Properties predicted by machine learning for real and hypothetical materials (not simulated directly)

[ML-r²SCAN+U+rVV10] Bi4W2TeO15 (C2/c): electron effective mass = 1.23 electron masses
[ML-r²SCAN] Sm2Te4SeO14 (P-1): electron effective mass = 2.23 electron masses
[ML-r²SCAN] BaPbAl4O8 (Imm2): electron effective mass = 1.23 electron masses
[ML-r²SCAN] CsH2 (C2/m): electron effective mass = 0.82 electron masses
[ML-r²SCAN+rVV10] FrPbInBr6 (P312): electron effective mass = 1.15 electron masses
[ML-r²SCAN+rVV10] NaPrSeS (P4/mmm): electron effective mass = 0.41 electron masses
[ML-r²SCAN+U] BaP2(SeO3)4 (P-1): electron effective mass = 3.5 electron masses
[ML-r²SCAN] K2Cr2Sb2O7 (P-3m1): electron effective mass = 1.18 electron masses
[ML-r²SCAN] BiIn2RuO8 (Cmcm): electron effective mass = 4.5 electron masses
[ML-r²SCAN] Cu2B2O3I2 (P321): electron effective mass = 0.83 electron masses
[ML-r²SCAN+rVV10] Rb5CuO2S (P4/mmm): electron effective mass = 0.85 electron masses
[ML-r²SCAN+rVV10] C5H3IO2 (P21/c): electron effective mass = 4.4 electron masses
[ML-r²SCAN+rVV10] Cs3UF8 (P222): electron effective mass = 41 electron masses
[ML-HSE06 with spin-orbit coupling where it matters] Al2Fe2Ni14Te3O16 (P-43m), carriers: electrons: electron effective mass = 1.41 electron masses
[ML-r²SCAN+rVV10] Nb3SF6Cl (C2/c): electron effective mass = 7.5 electron masses
[ML-r²SCAN] Sr2BeO2BrCl (C2/m): electron effective mass = 0.43 electron masses
[ML-r²SCAN+U] VSb3(PN4)6 (P63/m): electron effective mass = 6.9 electron masses
[ML-r²SCAN] LiMgScS3 (Cmcm): electron effective mass = 0.72 electron masses
[ML-r²SCAN+rVV10] MnP2S6 (R3): electron effective mass = 2.52 electron masses
[ML-r²SCAN, over all directions] TmYS3 (Pnma): electron effective mass = 0.76 electron masses
[ML-r²SCAN] lanthanum fluorocarbonate (P-62m): electron effective mass = 17.7 electron masses
[ML-r²SCAN] Ba2GaGeN (P21): electron effective mass = 0.63 electron masses
[ML-r²SCAN] LiScMo2O8 (Pmna): electron effective mass = 3.2 electron masses
[ML-r²SCAN+U+rVV10] LiUBr5 (C2/c): electron effective mass = 18.5 electron masses